Estimates, from a fitted model

Columns: ML-estimated band gap [eV]; ML-estimated Debye characteristic temperature [K]
AlCdGaS4 | 3.70 293
Cd0.99Er0.01O | 2.49 340
Cu$_2$P$_{0.6}$As$_{1.4}$O$_7$ | 2.99 402
LaTeI | 2.26 158
KMn2Nb3O10 | 2.49 441
Rb2ZrO4Br2 | 3.92 209
monoclinic P$_5$BrO$_7$ (space group P2$_1$/c, monoclinic) | 4.82 262
Ni$_{0.81}$Cu$_{0.19}$O (nickel copper oxide) | 2.57 520